Ag₂HgPtS₄ (P2₁) by ML-r2SCAN meta-GGA => hydrostatic piezoelectric strain coefficient (magnitude) 2.40 pC/N
CaGa₂As₂O₇ (R32) by ML-r2SCAN meta-GGA => hydrostatic piezoelectric strain coefficient (magnitude) 0.00 pC/N
Sr₃Bi₃(BO₃)₅ (P6₃mc) by ML-r2SCAN meta-GGA => hydrostatic piezoelectric strain coefficient (magnitude) 1.73 pC/N
Rb₆Gd₂Zr₂Cl₂O₉ (P4₁2₁2) by ML-r2SCAN and HSE06 => hydrostatic piezoelectric strain coefficient (magnitude) 0.00 pC/N